{"formula": "barium indium lead phosphide (Ba2InPbP)", "sg": "P21/m", "xc": "ML-r2SCAN+rVV10", "ΔE_f [eV/atom]": -0.9}
{"formula": "CsAlVBO6", "sg": "P31c", "case": "interstitial vanadium", "xc": "ML-HSE06", "remark": "further charges may be stable", "acceptor level (-1/0) above E_v [eV]": 4.2}
{"formula": "2L-TiCoS4", "xc": "ML-r2SCAN+rVV10", "remark": "this method failed a lab check", "W_sep [J/m²]": 0.41}
{"formula": "strontium cerium thorium arsenide (Sr3CeTh2As6)", "sg": "C2/m", "xc": "ML-r2SCAN+rVV10", "effective mass of holes [mₑ]": 1.0}
{"formula": "HfNbTe12W4Au3", "sg": "P-1", "xc": "ML-r2SCAN+rVV10", "electron effective mass m* [mₑ]": 1.0}
{"formula": "Y2Be3Si7SnTe9", "sg": "Cmc21", "xc": "ML-DD-RSH-CAM with spin-orbit coupling", "predicted band gap E_g [eV]": 0.8}
{"formula": "Zr–Ca glass (57 at.% Zr and 43 at.% Ca)", "xc": "ML-r2SCAN", "remark": "a learned potential made the glass", "formation energy [eV/atom]": 0.2}
{"formula": "titanium cadmium bismuth arsenide (Ti3CdBiAs2)", "sg": "P3m1", "case": "(01-12) surface plane", "xc": "ML-r2SCAN", "work function Φ [eV]": 4.2}